Estimates, from a fitted model

# ML-estimated linear thermal expansion coefficient [×10⁻⁶ K⁻¹]; ML-estimated Debye characteristic temperature [K]
La2P3Ni0.03N6.97 is 7.4 550
Ni0.22Co0.78O is 11.5 510
B6Sb is 5.1 840
Sc2Ru2Pd is 10.3 310
V0.1Mo0.9 is 5.9 450
RbYW2O8 is 10.2 320
ScBr3 is 23.6 170
V4NiC5 is 8.2 760
Si2Rh3 is 10.8 390
CeSnO4 is 7.3 450
ScTe13 is 19.2 160
Si0.75Mn2.25C3.71O0.22 is 7.6 630
Li3GaBi2 (P21/c, monoclinic) is 18.9 210
NiSiF6 (nickel hexafluorosilicate) is 19.5 490
Ir0.9Sn0.1O2 is 4.7 430
CuPd4 is 12.7 290
Gd2Si9CO36 (Cm) is 14.1 360
V3.5Si0.5 is 8.3 490
Rb3Be2F7 is 28.8 260
Co11.5Mo1.5 is 11.0 470
AgRbSn2 is 27.7 150
Fe2.565Te0.285S4 is 13.4 410
Zn0.99Cu0.01O is 4.4 420
Ni2Si3Se3 (R3, rhombohedral) is 12.0 340